Cu (001) on top of KTaO3 (110); ML-r2SCAN+rVV10 (remark: this method failed a lab check); work of separation 0.92 J/m²
K (110) on top of YF3 (010); ML-r2SCAN+rVV10 (remark: this method failed a lab check); work of separation 0.24 J/m²
Bi (0001) on top of Ta-terminated Ta2B (001); ML-r2SCAN+rVV10 (remark: this method failed a lab check); work of separation 1.95 J/m²
Re (0001) on top of C49-structured TiSi2 (111); ML-r2SCAN+rVV10 (remark: this method failed a lab check); work of separation 4.11 J/m²
Zr (0001) on top of RuO2 (110); ML-r2SCAN+rVV10 (remark: this method failed a lab check); work of separation 5.79 J/m²
Cu3Au (111) on top of SrVO3 (110); ML-r2SCAN+rVV10 (remark: this method failed a lab check); work of separation 0.93 J/m²
TiAl (101) on top of LiTaO3 (11−20); ML-r2SCAN+rVV10 (remark: this method failed a lab check); work of separation 2.10 J/m²
Mg (0001) on top of PtCoO2 (01−12); ML-r2SCAN+rVV10 (remark: this method failed a lab check); work of separation 2.85 J/m²
Pb (111) on top of ZnGa2O4 (001); ML-r2SCAN+rVV10 (remark: this method failed a lab check); work of separation 0.63 J/m²
NiAl(110) on BN(110) (zinc blende structure); ML-r2SCAN+rVV10 (remark: this method failed a lab check); work of separation 1.31 J/m²
Pb (111) on top of NbN (001); ML-r2SCAN+rVV10 (remark: this method failed a lab check); work of separation 1.05 J/m²
Ce (111) on top of SrMoO4 (001); ML-r2SCAN+rVV10 (remark: this method failed a lab check); work of separation 1.67 J/m²
Tl (0001) on top of CoSi (110); ML-r2SCAN+rVV10 (remark: this method failed a lab check); work of separation 1.30 J/m²
Tl (0001) on top of RuSi (110); ML-r2SCAN+rVV10 (remark: this method failed a lab check); work of separation 1.44 J/m²
Pt3Sn (111) on top of MgGa2O4 (001); ML-r2SCAN+rVV10 (remark: this method failed a lab check); work of separation 0.86 J/m²
Cd(0001) on LaScO3(010) (orthorhombic perovskite structure); ML-r2SCAN+rVV10 (remark: this method failed a lab check); work of separation 1.19 J/m²
CuAu (101) on top of Ta2O5 (100); ML-r2SCAN+rVV10 (remark: this method failed a lab check); work of separation 0.74 J/m²
V (110) on top of Ru-terminated RuSi (111); ML-r2SCAN+rVV10 (remark: this method failed a lab check); work of separation 4.58 J/m²
Os (0001) on top of B-terminated HfB2 (0001); ML-r2SCAN+rVV10 (remark: this method failed a lab check); work of separation 5.27 J/m²
CuZn (110) on top of MgGa2O4 (001); ML-r2SCAN+rVV10 (remark: this method failed a lab check); work of separation 0.70 J/m²
Ir (001) on top of W2C (101); ML-r2SCAN+rVV10 (remark: this method failed a lab check); work of separation 5.20 J/m²
Rh (001) on top of LaPO4 (010); ML-r2SCAN+rVV10 (remark: this method failed a lab check); work of separation 0.83 J/m²
Al (111) on top of YF3 (111); ML-r2SCAN+rVV10 (remark: this method failed a lab check); work of separation 0.50 J/m²
Pt (001) on top of Ta3N5 (110); ML-r2SCAN+rVV10 (remark: this method failed a lab check); work of separation 2.15 J/m²